| formula | functional | remark | result |
|---|---|---|---|
| junction between Ca0.5Sr0.5SnO3 and Pb0.5Sr0.5HfO3, coherently strained to (001)-oriented KTa0.75Nb0.25O3 | an ML model of a dielectric-dependent hybrid with spin–orbit coupling | this method failed a lab check | valence band offset of Sr0.5Ca0.5SnO3 with respect to Sr0.5Pb0.5HfO3 -1.5 eV |
| junction between β-Ga0.5Al1.5O3 and β-Ga2O3, coherently strained to (−201)-oriented β-Al1.5Ga0.5O3 | an ML model of a dielectric-dependent hybrid with spin–orbit coupling | this method failed a lab check | valence band offset of β-Al1.5Ga0.5O3 with respect to β-Ga2O3 -0.4 eV |
| junction between PbTiO3 and Ag0.5K0.5NbO3, coherently strained to (001)-oriented LaAlO3 | an ML model of a dielectric-dependent hybrid with spin–orbit coupling | this method failed a lab check | valence band offset of PbTiO3 with respect to K0.5Ag0.5NbO3 0.6 eV |
| junction between β-Al0.5In0.25Ga1.25O3 and β-AlGa0.5In0.5O3, coherently strained to (001)-oriented β-Ga2O3 | an ML model of a dielectric-dependent hybrid with spin–orbit coupling | this method failed a lab check | valence band offset of β-Al0.5In0.25Ga1.25O3 with respect to β-AlIn0.5Ga0.5O3 0.0 eV |
| junction between YInO3 and CaSn0.25Hf0.75O3, coherently strained to (001)-oriented K0.5Na0.5NbO3 | an ML model of a dielectric-dependent hybrid with spin–orbit coupling | this method failed a lab check | valence band offset of YInO3 with respect to CaHf0.75Sn0.25O3 0.8 eV |
| junction between BaGe0.75Hf0.25O3 and KNbO3, coherently strained to (001)-oriented YScO3 | an ML model of a dielectric-dependent hybrid with spin–orbit coupling | this method failed a lab check | valence band offset of BaHf0.25Ge0.75O3 with respect to KNbO3 0.0 eV |
| junction between PbGe0.5Hf0.5O3 and Pb0.5Ba0.5HfO3, coherently strained to (001)-oriented BaSn0.5Ge0.5O3 | an ML model of a dielectric-dependent hybrid with spin–orbit coupling | this method failed a lab check | valence band offset of PbHf0.5Ge0.5O3 with respect to Ba0.5Pb0.5HfO3 0.3 eV |
| junction between β-Ga1.75In0.25O3 and β-Lu0.25Sc0.25Ga1.5O3, coherently strained to (001)-oriented β-Lu2O3 | an ML model of a dielectric-dependent hybrid with spin–orbit coupling | this method failed a lab check | valence band offset of β-In0.25Ga1.75O3 with respect to β-Lu0.25Sc0.25Ga1.5O3 -0.1 eV |